Estimates from a network trained on simulations for possibly hypothetical materials (not first-principles results)

When CoBaTe₃ [P6₃/mmc] is calculated with ML-r²SCAN, the heat of formation is -0.8 eV per atom. When Mo₇PoS₂₄ [I4mm] is calculated with ML-HSE, the estimated bandgap energy is 1.3 eV. When TiAu₆Pd₅ [Immm] is calculated with ML-r²SCAN, the intraband plasma frequency is 4.0 eV. We ran ML-r²SCAN on Na3Be2ZnP3 [Cmcm] and found that its hole mass is 0.6 m0. We ran ML-r²SCAN on NbRu3 [P-6m2] and found that its estimated bandgap energy is 0.0 eV. We ran ML-r2SCAN on a learned potential's paths on La migration by the vacancy mechanism in La3RuPd2Ge3 [P-62m] (path: the easiest) and found that its barrier height for migration is 1.4 eV. We ran ML-r2SCAN+rVV10 on a (110) slab of Al₂GeSb₂ [I4₁md] and found that its surface formation energy is 0.7 J/m². When a film of rhodium(111) on ε-TaN-structured tantalum nitride (112̄0) is calculated with ML-r2SCAN+rVV10 (remark: this method failed a lab check), the reversible work per unit area to separate the interface into two free surfaces is 3.0 J/m². We ran ML-r2SCAN+rVV10 with HSE06 band edges on indium monoselenide (0001) [P6̄m2] contacted by zirconium digermanide (010), lattice match 2 (remark: this method failed a lab check) and found that its electron Schottky barrier is 0.0 eV. When the (100) surface of AgBi3 [Imm2] is calculated with ML-RPBE, the ΔE_ads(OOH) at the RPBE level is 3.9 eV. We ran ML-r2SCANh on Nb₃K₂SbO₁₁ [C2] (remark: without LO-TO splitting) and found that its highest-frequency Γ mode without LO–TO splitting is 917 cm-1. We ran ML-r2SCAN with HSE06's shift on a-Si₀.₆₂Al₀.₃₃B₀.₀₅O₁.₈₁ (remark: a learned potential made the glass; this method failed a lab check) and found that its estimated Tauc optical gap is 6.6 eV. We ran ML-r2SCAN+rVV10 with HSE06 band edges on Sr₂PdO₃(001) grown on zinc telluride (110) and found that its VBM of Sr₂PdO₃ relative to ZnTe is -0.3 eV. When thulium oxysulfide (0001)/molybdenum trioxide (100) is calculated with ML-r2SCAN+rVV10 (remark: this method failed a lab check), the work per unit area to separate the interface into two free surfaces is 0.4 J/m². We ran ML-r2SCAN+rVV10 on InNiGe [Pbcm] and found that its bulk modulus B_0 is 108 GPa. When AlSrGeN₃ [Pmn2₁] is calculated with ML-HSE, the estimated bandgap energy is 3.8 eV.